# Estimates from a network trained on simulations for real and hypothetical materials

With ML-r2SCAN+rVV10 with HSE06 band edges, we obtain for Sb at the Se position (SbSe) in arsenic(III) selenide (space group P2$_{1}$/c) (remark: further charges may be stable) a donor level (+1/0) above E$_{v}$ of 0.64 eV.
Calculations on a B monovacancy (VB) in Ba$_{3}$LaB$_{4}$H$_{12}$Ir$_{2}$W (space group P$\bar{1}$) with ML-hybrid DFT (HSE06) (remark: further charges may be stable) yield a donor level (+1/0) above E$_{v}$ of 0.76 eV.
With ML-hybrid DFT (HSE06), we obtain for Ge at the O position (GeO) in zinc tungsten oxide (space group P2/c) (remark: further charges may be stable) a donor level (+1/0) above E$_{v}$ of 3.18 eV.
Calculations on Mn at the Sn position (MnSn) in ordered Sn$_{0.5}$Ge$_{0.5}$Te (space group R3m) with ML-hybrid DFT (HSE06) (remark: further charges may be stable) yield a donor level (+1/0) above E$_{v}$ of 0.01 eV.
Calculations on Cr at the Li position (CrLi) in AlZn$_{2}$LiS$_{4}$ (space group I$\bar{4}$2m) with ML-r2SCAN with HSE06 band edges (remark: further charges may be stable) yield a donor level (+1/0) above E$_{v}$ of 2.35 eV.
With ML-r2SCAN with HSE06 band edges, we obtain for a Te interstitial ($\mathrm{Te_{i}}$) in La$_{3}$AsTe$_{3}$ (space group P2$_{1}$/m) (remark: further charges may be stable) a donor level (+1/0) above E$_{v}$ of 0.33 eV.
Calculations on an In-on-Rb antisite (InRb) in InRb$_{2}$SbTe$_{4}$ (space group I$\bar{4}$2m) with ML-hybrid DFT (HSE06) (remark: further charges may be stable) yield a donor level (+1/0) above E$_{v}$ of 0.60 eV.
Calculations on O vacancy in Ba2YSbO6 (space group P21/c) with ML-hybrid DFT (HSE06) (remark: further charges may be stable) yield a donor level (+1/0) above E$_{v}$ of 2.73 eV.
With ML-DD-RSH-CAM, we obtain for Tb on Sr's site in Sr3GeO5 (space group P21) (remark: further charges may be stable; 4f levels left out) a donor level (+1/0) above E$_{v}$ of 6.02 eV.
Calculations on Rh at the Cu position (RhCu) in CuKCO$_{3}$ (space group P2$_{1}$/c) with ML-hybrid DFT (HSE06) (remark: further charges may be stable) yield a donor level (+1/0) above E$_{v}$ of 0.75 eV.
With ML-r2SCAN+rVV10 with HSE06 band edges, we obtain for a Cu monovacancy (VCu) in CuLi$_{3}$Rb$_{2}$SeS$_{2}$ (space group C2/m) (remark: further charges may be stable) a donor level (+1/0) above E$_{v}$ of 0.18 eV.
Calculations on Si at the N position (SiN) in GaMg$_{2}$PN$_{4}$ (space group P4$_{2}$/m) with ML-hybrid DFT (HSE06) (remark: further charges may be stable) yield a donor level (+1/0) above E$_{v}$ of 1.87 eV.